These calculated values have been blurred a little, so none is exact

With approximate HSE06, we obtain for the aluminum–silicon complex (Al_Hf–Si_Hf) in monoclinic HfO2 (remark: some electrons of Al_Hf–Si_Hf(-3) may be the host's own) a trap level Et − Ev (1-/3-) of 4.67 eV.

With approximate HSE06, we obtain for the silicon–yttrium complex (Si_Al–Y_Al) in alpha-Al2O3 (remark: Si_Al–Y_Al(-3) may not be converged; some electrons of Si_Al–Y_Al(-3) may be the host's own; some electrons of Si_Al(-3) may be the host's own) an E_bind (positive if bound) for Si_Al^{3-} + Y_Al^{0} -> (Si_Al–Y_Al)^{3-} of 1.08 eV.

With approximate HSE06, we obtain for the beryllium–manganese complex (Be_Ga–Mn_Ga) in GaN a trap level Et − Ev (1-/2-) of 2.19 eV.

With approximate HSE06, we obtain for Cl on O's site next to Sc on Zr's site in monoclinic ZrO2 in P21/c (remark: the host may rearrange around Cl_O–Sc_Zr(+4); the host may rearrange around Cl_O(+3); the host may rearrange around Sc_Zr(+1)) an E_bind (positive if bound) for Cl_O^{3+} + Sc_Zr^{1+} -> (Cl_O–Sc_Zr)^{4+} of 0.73 eV.